BaHfF₆ (C2/m) by ML-r2SCAN+rVV10 -> valence-band hole effective mass 4.8 m_e
K₂TeBr₆ (I4/m) by ML-r2SCAN+rVV10 -> valence-band hole effective mass 1.74 m_e
CeThN₃H (P3m1) by ML-r2SCAN -> valence-band hole effective mass 1.33 m_e
MgBaO₂ (R3̄m) by ML-r2SCAN, without spin-orbit coupling, averaged at 300 K, over all directions -> average effective mass of holes 1.63 m_e
HfSnS₄ (C2/m) by ML-HSE06 + SOC -> valence-band hole effective mass 0.84 m_e
KEuO₂ (I4₁/amd) by ML-r2SCAN+rVV10, without spin-orbit coupling, averaged at 300 K, over all directions -> average effective mass of holes 2.47 m_e
N8H14O4 (P-1) by ML-r2SCAN+rVV10 -> valence-band hole effective mass 9.1 m_e
CaLaCuTe₃ (Cmcm) by ML-r2SCAN+rVV10 -> valence-band hole effective mass 0.78 m_e
Cr₆SnW₃O₂₅ (P3₁12) by ML-r2SCAN+U+rVV10 -> valence-band hole effective mass 13.1 m_e
CsLi₂TlTiO₄ (P1) by ML-r2SCAN+rVV10 -> valence-band hole effective mass 3.3 m_e
MgTiO₃ (R3̄) by ML-r2SCAN+U, without spin-orbit coupling, averaged at 300 K, over all directions -> average effective mass of holes 3.6 m_e
Na4Zr5O12 (P-3m1) by ML-r2SCAN -> valence-band hole effective mass 2.15 m_e
TlBiCdCl₆ (P3̄1c) by ML-r2SCAN+rVV10 -> valence-band hole effective mass 1.13 m_e
Mg₃GeCr₈O₁₆ (P1) by ML-r2SCAN+U -> valence-band hole effective mass 10.3 m_e
Na₈F₅Cl₃ (R3̄m) by ML-r2SCAN+rVV10 -> valence-band hole effective mass 4.9 m_e
FrHCl₂ (R3̄m) by ML-r2SCAN+rVV10 -> valence-band hole effective mass 2.96 m_e
LaSbF₆ (C2/m) by ML-r2SCAN -> valence-band hole effective mass 1.55 m_e
AgClO₄·H₂O (C2/c) by ML-r2SCAN -> valence-band hole effective mass 6.1 m_e
Li3PuAgBr15 (P21) by ML-r2SCAN+rVV10 -> valence-band hole effective mass 4.1 m_e
ordered Cs₂.₅Rb₀.₅As (P1̄) by ML-r2SCAN+rVV10 -> valence-band hole effective mass 2.48 m_e
K8Ta3VS8F4 (P-1) by ML-r2SCAN -> valence-band hole effective mass 5.1 m_e
ordered K₀.₆Rb₀.₄SbBr₆ (C2) by ML-r2SCAN+rVV10 -> valence-band hole effective mass 5.1 m_e
Na₇AlRe₃Br₂₂ (I23) by ML-r2SCAN+rVV10 -> valence-band hole effective mass 8.2 m_e
Ca₂HfSnN₄ (P2/m) by ML-r2SCAN -> valence-band hole effective mass 0.74 m_e